Surrogate-model predictions

| crystal | space group | system | method | remark | result |
|---|---|---|---|---|---|
| zinc-blende InP | - | Sn_In-K_i complex | ML-HSE06 | shallow levels aren't counted | location of ε(+2/0) above the valence band edge 1.34 eV |
| 2H-WSe2 | P63/mmc | complex of Mg replacing a W atom and Nb replacing a W atom | surrogate HSE06 | shallow levels aren't counted | ε(-1/-2) referenced to the valence band edge 0.88 eV |
| wurtzite GaN | P63mc | substitutional O on the N site immediately neighbouring the Mn interstitial | ML-HSE06 | shallow levels aren't counted | position of the +3/+2 level above the VBM 0.9 eV |
| C | Fd-3m | Ge on C's site next to interstitial vanadium (V, which isn't a vacancy) | ML-estimated HSE06 | shallow levels aren't counted | transition level above valence band (+1/0) 3.42 eV |
| h-BN | P63/mmc | substitutional As on the B site in the first coordination shell of Mo on the B sublattice | ML-HSE06 | shallow levels aren't counted | transition level above valence band (0/-1) 4.49 eV |
| hexagonal La2O3 | - | complex of germanium in place of one lanthanum atom and scandium replacing a lanthanum atom | ML-HSE06 | shallow levels aren't counted | ε(+1/-1) − E_V 3.45 eV |
| bixbyite In2O3 | - | nearest-neighbour pair of a single N interstitial and a single Hf atom replacing In | surrogate HSE06 | shallow levels aren't counted | location of ε(+3/+2) above the valence band edge 0.84 eV |
| diamond cubic Si | Fd-3m | nearest-neighbor pair of a Co interstitial and a Se_Si substitution | estimated HSE06 | shallow levels aren't counted | transition level above valence band (+2/+1) 0.12 eV |
| α-Al2O3 | R-3c | Y on Al's site next to Zr on Al's site | ML-HSE06 | shallow levels aren't counted | transition level for 0/-1 relative to the VBM 6.99 eV |
| rutile GeO2 | - | F_O-Zn_Ge complex | ML-predicted HSE06 | shallow levels aren't counted | 0/-1 level, VBM-referenced 0.92 eV |
| wurtzite AlN | - | Cl_N-Ti_Al pair | ML-HSE06 | shallow levels aren't counted | (+2/+1) level measured from the valence band maximum 3.51 eV |
| bixbyite Y2O3 | - | nearest-neighbor pair of Hf on the Y site and As substituting for O | ML-predicted HSE06 | shallow levels aren't counted | transition level above valence band (+3/+2) 1.66 eV |